Surrogate-model predictions

{"compound": "monoclinic NbTe2(20-1) deposited on β-W(111)", "method": "surrogate r2SCAN+rVV10", "interfacial work of separation [J/m2]": 2.46}
{"compound": "NiAs-type RhTe(10-11) deposited on WC-type MoP(10-11)", "method": "surrogate r2SCAN+rVV10", "interfacial work of separation [J/m2]": 2.62}